Machine-learning estimates, not calculations

HfO2 (space group Pca21), Ni migration by the interstitial mechanism, polar orthorhombic, charge +3 / ML-estimated r2SCAN / kinetic barrier to long-range diffusion: 2.96 eV
rutile GeO2, C_i with charge +2 / surrogate r2SCAN / migration barrier: 1.54 eV
ZnTe (space group F-43m), Mg substituting Zn and migrating via a Zn vacancy carrying total charge -2, zinc-blende / surrogate HSE06 / long-range migration barrier: 1.3 eV
ZrO2, Ta_int carrying total charge +2, tetragonal / ML-predicted HSE06 / kinetic barrier to long-range diffusion: 2 eV
CaF2, Si(Ca) diffusing via V(Ca) in charge state -2, fluorite-type / ML-predicted HSE06 / migration enthalpy: 1.71 eV
bixbyite In2O3, interstitially diffusing Ni [+1] / ML-estimated r2SCAN / migration barrier: 0.75 eV
SrTiO3 (space group I4/mcm), migration of interstitial fluorine, tetragonal, charge -1 / estimated r2SCAN / migration enthalpy: 1.01 eV